Estimated by a model fitted to DFT

NbRh<sub>3</sub>(100) [Pm-3m] grown on NiSb<sub>2</sub>(010) [Pnnm]; ML-estimated r2SCAN+rVV10; work of separation per unit area 3.18 J/m²
ZrSi(010) [Cmcm] grown on MgSe(100) [Fm-3m]; ML-estimated r2SCAN+rVV10 (remark: this method failed a lab check: work of separation); work of separation per unit area 1.06 J/m²
W(111) [Pm-3n] grown on Cu(100) [Fm-3m]; ML-estimated r2SCAN+rVV10; work of separation per unit area 4.25 J/m²
AlF<sub>3</sub>(01-12) [R-3c] grown on MgTa<sub>2</sub>O<sub>6</sub>(101) [P4<sub>2</sub>/mnm]; ML-estimated r2SCAN+rVV10; work of separation per unit area 1.73 J/m²
Zr<sub>2</sub>Se(100) [Pnnm] grown on CoSi<sub>2</sub>(110) [Fm-3m]; ML-estimated r2SCAN+rVV10; work of separation per unit area 2.19 J/m²
P-421c Pd4Se(110) on I4/mmm Mn3Ga(001); ML-estimated r2SCAN+rVV10; work of separation per unit area 3.77 J/m²
Fm-3m Ac(110) on Fm-3m Cu(111); ML-estimated r2SCAN+rVV10; work of separation per unit area 2.19 J/m²
TiSi(110) [Pnma] grown on TiGa<sub>3</sub>(101) [I4/mmm]; ML-estimated r2SCAN+rVV10; work of separation per unit area 2.87 J/m²
CaCN<sub>2</sub>(01-12) [R-3m] grown on GdTaO<sub>4</sub>(001) [P2/c]; ML-estimated r2SCAN+rVV10; work of separation per unit area 1.15 J/m²
GeTe(11-20) [R3m] grown on Ba<sub>2</sub>PbO<sub>4</sub>(110) [I4/mmm]; ML-estimated r2SCAN+rVV10; work of separation per unit area 1.01 J/m²
TaMoN(001) [P4/nmm] grown on BaHI(001) [P4/nmm]; ML-estimated r2SCAN+rVV10 (remark: this method failed a lab check: work of separation); work of separation per unit area 0.38 J/m²
AlInN<sub>2</sub>(100) [Pmc2<sub>1</sub>] [wurtzite (11-20)] grown on CuBSe<sub>2</sub>(101) [I-42d]; ML-estimated r2SCAN+rVV10; work of separation per unit area 1.42 J/m²